| compound | space group | theory | Pugh's ductility index (B/G) |
|---|---|---|---|
| La2STe2 | Cmc21, orthorhombic | ML-r²SCAN+rVV10 | 2.32 |
| HgRh2S4 | Fd-3m, cubic | ML-r2SCAN | 3.02 |
| ZrRh2Al3 | P6/mmm | ML-r2SCAN | 1.89 |
| Au4GePd | P4/mmm, tetragonal | ML-r2SCAN | 7.17 |
| Co2MnNi | Imm2, orthorhombic | ML-r2SCAN | 2.08 |
| IrMg3Zn8 | R3m, rhombohedral | ML-r2SCAN | 1.59 |
| KCu3F7 | C2/c | ML-r2SCAN | 2.24 |
| MnO12TiV4 | C2, monoclinic | ML-r²SCAN+U | 1.62 |
| InN2Sc4Si | P-6m2, hexagonal | ML-r2SCAN | 1.44 |
| C11H11NO5Ca | R3, rhombohedral | ML-r²SCAN+rVV10 | 2.53 |
| Ba2Zn17 | R-3m, rhombohedral | ML-r2SCAN | 1.69 |
| O12Tl2W3 | C2/c, monoclinic | ML-r²SCAN+U | 2.65 |
| AsMn2O6Sb | P21/c, monoclinic | ML-r²SCAN+U | 2.07 |
| Ag2GeS4Sr | I-42m, tetragonal | ML-r2SCAN | 2.83 |
| BeCaIn4O8 | R3m, rhombohedral | ML-r²SCAN+U | 3.15 |
| BaSn3Te4 | Cmmm, orthorhombic | ML-r²SCAN+rVV10 | 1.81 |
| Ga5IrPt2 | I4/mmm, tetragonal | ML-r2SCAN | 3.31 |
| Cr2MnO6Ti | R3, rhombohedral | ML-r²SCAN+U | 2.18 |
| Ir4LuSn | F-43m, cubic | ML-r2SCAN | 2.98 |
| AgLaZn2 | Pmmn, orthorhombic | ML-r2SCAN | 3.13 |
| MgO4PRb | P63, hexagonal | ML-r2SCAN | 1.99 |
| C4TaTi3 | Cmmm, orthorhombic | ML-r2SCAN | 1.31 |
| B3Co2Ge3La3Mn4 | P2, monoclinic | ML-r2SCAN | 1.49 |
| La2PdSi2 | C2/m, monoclinic | ML-r2SCAN | 2.06 |